Estimates, from a fitted model

# ML-estimated Debye temperature [kelvin]; ML-estimated volume per atom V₀ [Å³]
V2Se3 [P21/m] | 282 18.5
sodium lithium osmium oxide Na₀.₉₂Li₀.₀₈OsO₃ | 458 11.1
YbAg2In [Fm-3m] | 183 21
CsTiAl3SN4 | 517 14.6
intermetallic Ru₀.₈Fe₀.₂ | 496 13.4
intermetallic Ba₀.₀₆W₀.₉₄ | 314 16.9
zinc zirconium cobalt antimonide ZnZrCo₂Sb₂ | 324 18.1
Fe₂GeTe | 231 17.3
manganese platinum boride MnPtB | 347 11.7
Ce2InAs2Se [C2/m] | 226 26
potassium cobalt nickel selenide KCoNiSe₂ [I4/mmm, tetragonal] | 198 21
europium platinum antimonide EuPt₂Sb₂ | 167 22
barium thulium nickel phosphide Ba₅Tm₃Ni₁₂P₁₅ | 337 17.5
bismuth potassium antimonide BiK₆Sb | 161 43
intermetallic La₃Ir₄Sn₁₃ | 239 23
CeFePO₀.₉F₀.₁ [P4/nmm, tetragonal] | 363 16.0
Ta2CoAsTe8S | 172 26
Sr₂CuTe₀.₅₆W₀.₄₄O₆ | 396 12.5
Ir0.93Te1.95V0.05 | 210 24
Ru₅SbPb₃ | 223 18.5
MgGe₅H₈O₅ | 285 12.9
lead cobalt indium oxide PbCo₄InO₇ | 359 12.0
intermetallic TbOs₂ | 261 17.9
CaScAlB₂O₇ | 731 9.9